These notes report only estimates from a machine-learned model of what the named methods would give, not calculations or measurements. Some random noise has been added.

For the neutral binding energy (referenced to the two isolated neutral defects, positive if pairing is favoured) for an interstitial Co atom and an interstitial F atom on neighbouring sites in rock-salt MgO, the ML-predicted HSE06 value is about 5.5 eV.
With exchange and correlation described by ML-predicted r2SCAN, the relaxed work of separation (impurity left on the energetically preferred surface) for the Pt(111)/rutile-type GeO2(110) interface with 4.2 atoms of F per square nanometre (remark: not checked against measurements) is 0.9 J/m².
ML-predicted HSE06 | one Na atom in an interstitial position in the first coordination shell of a single Co atom replacing Si in Si | defect-pair binding energy (all species neutral, positive for attraction) | 1.4 eV
For the neutral binding energy (referenced to the two isolated neutral defects, positive if pairing is favoured) for Zn at an interstitial site with one H atom in place of a host O atom as its nearest neighbour in wurtzite ZnO, the ML-predicted HSE06 value is about 0.55 eV.
Note that the ML-predicted r2SCAN relaxed interfacial work of separation for the RuAl(110)/baddeleyite-type HfO2(111) interface after the addition of B impurities at 6.2e14 cm⁻² (remark: not checked against measurements) is 1.6 J/m².
